Estimates, from a fitted model

For each compound: ML-estimated thermal conductivity [W/(m K)]; ML-estimated formation enthalpy [eV per atom]
Sm0.344Sc0.26In1.376S3 | 1.0 -1.2
SrTbSe3PbF | 0.9 -2.1
Sb9Mo13S | 3.7 -0.16
TiSiO4 (I41/amd) | 8 -3.2
NaMg2P3O10 | 2.5 -2.8
In4TeCdSb4 | 2.9 -0.20
SrS3SbPbF (P4/nmm) | 0.75 -1.4
Nb2Mo3O14 | 3.6 -2.2